# Estimates from a network trained on simulations for materials that may not exist (not calculations)

Formula & Space group & Case & Functional & Remark & Result \\
\hline
Ca(MoCN)2·2H2O & Pnma, #62 & - & ML-r2SCAN and r2SCAN+rVV10 & - & static dielectric constant 10.8 \\
Mn2Ge(112) surface & I4/mmm, #139 & - & ML-r2SCAN & - & surface energy 1.12 J/m² \\
RhCu(001) surface & P4/nmm, #129 & - & ML-r2SCAN & - & surface energy 1.75 J/m² \\
MnNi2Pt9 & P4/mmm, #123 & - & ML-r2SCAN & - & estimated band gap 0.00 eV \\
amorphous Sb20As10Ge5S65 & - & - & ML-r2SCAN+rVV10 & a learned potential made the glass & Young's modulus 17.1 GPa \\
TeS2(010) surface & P2/c, #13 & from the bulk band edges & ML-HSE06 & - & ionization potential 5.79 eV \\
BaPdS2 & Fdd2, #43 & - & ML-r2SCANh & - & estimated band gap 1.58 eV \\
Sb2Mo2As & P3, #143 & - & ML-r2SCAN & - & plasma frequency 1.87 eV \\